Within an ML model of a dielectric-dependent hybrid with spin–orbit coupling, Sr0.5Ca0.5TiO3/Ba0.5Ca0.5TiO3 on Ba0.5Pb0.5Hf0.75Sn0.25O3(001) (remark: this method failed a lab check) is found to have a VBM of Sr0.5Ca0.5TiO3 relative to Ba0.5Ca0.5TiO3 of 0.06 eV.
Within an ML model of a dielectric-dependent hybrid with spin–orbit coupling, the interface of Sr0.5Pb0.5Hf0.25Ti0.75O3 with SrTiO3 on SrTiO3(001) (remark: this method failed a lab check) is found to have a VBM of Sr0.5Pb0.5Hf0.25Ti0.75O3 relative to SrTiO3 of 0.78 eV.
the interface of SrGeO3 with Bi0.5La0.5ScO3 on LaInO3(001) was studied in an ML model of a dielectric-dependent hybrid with spin–orbit coupling (remark: this method failed a lab check), where its VBM of SrGeO3 relative to La0.5Bi0.5ScO3 equals -0.41 eV.
Within an ML model of a dielectric-dependent hybrid with spin–orbit coupling, the interface of β-Ga1.5Al0.5O3 with β-AlGa0.5In0.5O3 on β-Al0.5In0.25Ga1.25O3(−201) (remark: this method failed a lab check) is found to have a VBM of β-Al0.5Ga1.5O3 relative to β-AlIn0.5Ga0.5O3 of -0.20 eV.